## Cu₃Bi₂P₄O₁₆ (P2₁/c)
ML-HSE06 results
birefringence Δn: 0.071

## Cr₄Ge₂Pb₃O₁₅ (P2₁)
ML-HSE06, on the structure from r²SCAN+U, of the electrons alone, at long wavelengths results
birefringence Δn: 0.075

## Y2Cu(SO4)2(WO3)2 (P-1)
ML-HSE06 results
birefringence Δn: 0.122

## BeMnMg₄S₆ (Fmm2)
ML-r²SCAN, of the electrons alone, at long wavelengths results
birefringence Δn: 0.022

## ReBa₃N₄H (I4/mcm)
ML-r²SCANh, of the electrons alone, at long wavelengths results
birefringence Δn: 0.054

## TiPmSbO₆ (P312)
ML-r²SCAN, of the electrons alone, at long wavelengths results
birefringence Δn: 0.177

## MnCaS₂ (P1)
ML-r²SCAN+U and HSE06 results
birefringence Δn: 0.080

## ordered In₀.₈₇₅Ga₀.₁₂₅As (F-43m)
ML-r²SCAN and r²SCAN+rVV10 results
birefringence Δn: 0.005

## CrF₄ (I4₁md)
ML-HSE06 results
birefringence Δn: 0.050

## MgCa₂AsSb (Cmc2₁)
ML-HSE06 results
birefringence Δn: 0.040

## BeS (P6₃mc)
ML-r²SCAN and r²SCAN+rVV10 results
birefringence Δn: 0.012

## PtMn₂O₆ (C2/m)
ML-r²SCAN+rVV10 and HSE06 results
birefringence Δn: 1.219

## BaAg2TiSe3O (P1)
ML-HSE06 results
birefringence Δn: 0.210

## MgLaSrSbO₆ (P2₁)
ML-r²SCAN and HSE06 results
birefringence Δn: 0.028

## BaSrLa4S8 (P21/c)
ML-r²SCAN results
birefringence Δn: 0.039

## Ca₂BaSb₂ (P-3m1)
ML-HSE06 results
birefringence Δn: 0.040

## PaPbCl₆ (C2/m)
ML-HSE06 results
birefringence Δn: 0.062

## Ti₁₅SiO₃₂ (I-42m)
ML-r²SCAN, of the electrons alone, at long wavelengths results
birefringence Δn: 0.095

## SrCaSc2O5 (C2/m)
ML-r²SCAN0, of the electrons alone, at long wavelengths results
birefringence Δn: 0.044

## CoMg₂O₂F₂ (I4/mmm)
ML-PBEsol+U results
birefringence Δn: 0.078

## LaLiSe₂ (R-3m)
ML-r²SCAN and r²SCAN+rVV10 results
birefringence Δn: 0.217

## WFe₃Ta₃ScO₁₆ (C2)
ML-r²SCAN+U and HSE06 results
birefringence Δn: 0.115

## NbTlO4 (Pnna)
ML-HSE06 results
birefringence Δn: 0.108

## GeO (Pmn2₁)
ML-HSE06 results
birefringence Δn: 0.267

## Rb2TiSn3O9 (R-3c)
ML-HSE06 results
birefringence Δn: 0.086

## MgCa₂SrPo₄ (Cmcm)
ML-HSE06 results
birefringence Δn: 0.030

## TaNiAcBaO₆ (Pc)
ML-HSE06, on the structure from r²SCAN+U, of the electrons alone, at long wavelengths results
birefringence Δn: 0.017

## Sc₃Ca₄LiN₆ (Im-3m)
ML-HSE06 results
birefringence Δn: 0.000

## Bi₂SO₆ (Cmce)
ML-r²SCANh, of the electrons alone, at long wavelengths results
birefringence Δn: 0.058

## CuAl₂Sb₂P₆O₂₄ (R-3)
ML-r²SCAN+U and HSE06 results
birefringence Δn: 0.017

## AlBiLi₂S₄ (Pmn2₁)
ML-r²SCAN results
birefringence Δn: 0.267

## SrSc2O4 (Pca21)
ML-r²SCAN results
birefringence Δn: 0.044